Rough figures, taken from calculations and perturbed at random.

The approximate r2SCAN+rVV10 with HSE06 band edges functional places the conduction band offset (film relative to the substrate) for HfO2(001) (Pbca) on rhombohedral AlF3(01-12) at -1.54 eV.
For cubic CuI(110) on half-Heusler TmNiSb(110) (remark: 4f levels left out), we find the approximate r2SCAN+rVV10 with HSE06 band edges conduction band offset (film relative to the substrate) to be about 0.79 eV.
We consider orthorhombic Ba2ZnAs2(010) on tetragonal Zr3GeO8(101), for which the approximate r2SCAN+rVV10 with HSE06 band edges conduction band offset (film relative to the substrate) is -1.01 eV.
Using approximate r2SCAN+rVV10 with HSE06 band edges, we find that the conduction band offset (film relative to the substrate) for 6H SiC(10-10) on cubic SrS(100) is about -0.2 eV.
For orthorhombic Ge2ON2(110) on orthorhombic Ta3N5(110), we find the approximate r2SCAN+rVV10 with HSE06 band edges conduction band offset (film relative to the substrate) to be about 1.2 eV.
If you need the conduction band offset (film relative to the substrate) for tetragonal Ba3TiS5(001) on cubic ScNiBi(100), approximate r2SCAN+rVV10 with HSE06 band edges gives -0.14 eV.
Approximate r2SCAN+rVV10 with HSE06 band edges conduction band offset (film relative to the substrate) for P41212 TeO2(110) on Fm-3m SrCl2(110): about -1.9 eV.
For rhombohedral Ga2O3(01-12) on 4H SiC(11-20), the conduction band offset (film relative to the substrate) expected from approximate r2SCAN+rVV10 with HSE06 band edges is -0.39 eV.
The approximate r2SCAN+rVV10 with HSE06 band edges functional places the conduction band offset (film relative to the substrate) for hexagonal Si3N4(10-10) on trigonal CaMg2As2(0001) at about 2.59 eV.
Here the conduction band offset (film relative to the substrate) for cubic FeSi(110) on cubic AlP(110) is given by approximate r2SCAN+rVV10 with HSE06 band edges as about 0.5 eV.
The entry for rhombohedral Al2O3(0001) on rhombohedral MoS2(0001) records the approximate r2SCAN+rVV10 with HSE06 band edges conduction band offset (film relative to the substrate) as 5.09 eV.
Going by approximate r2SCAN+rVV10 with HSE06 band edges, the conduction band offset (film relative to the substrate) for tetragonal InGaSb2(112) [zincblende (110)] on C-type Gd2O3(110) (remark: 4f levels left out) should be about -3.26 eV.
Turning to tetragonal MgF2(100) on cubic PrN(100) (remark: 4f levels left out), the approximate r2SCAN+rVV10 with HSE06 band edges conduction band offset (film relative to the substrate) amounts to 1.87 eV.
